Estimated by a model fitted to DFT

Within surrogate r2SCAN+rVV10, P42/mnm IrO2(110) on Fm-3m Li3Sb(110) (remark: this method failed a lab check: work of separation) is found to have a work of separation of 3.03 J/m².

Within surrogate r2SCAN+rVV10, monoclinic MgV2O6(001) grown on tetragonal CdAs2(110) is found to have a work of separation of 0.73 J/m².

hexagonal ScTe(10-10) grown on bcc Ta(110) was studied in surrogate r2SCAN+rVV10, where its work of separation equals 1.49 J/m².

Within surrogate r2SCAN+rVV10, orthorhombic SrZrO3(010) grown on rhombohedral Ba2BiSbO6(01-12) is found to have a work of separation of 1.6 J/m².

P63/mmc WB2(10-12) on P4/mmm TiAlN2(110) [rock salt (100)] was studied in surrogate r2SCAN+rVV10, where its work of separation equals 2.63 J/m².

rhombohedral Bi(0001) grown on fcc Cu(110) was studied in surrogate r2SCAN+rVV10, where its work of separation equals 1.2 J/m².

Fm-3m GeTe(100) on Fm-3m LiCl(100) was studied in surrogate r2SCAN+rVV10, where its work of separation equals 0.24 J/m².

cubic BaMoO3(111) grown on cubic Co2MnSi(110) was studied in surrogate r2SCAN+rVV10, where its work of separation equals 3 J/m².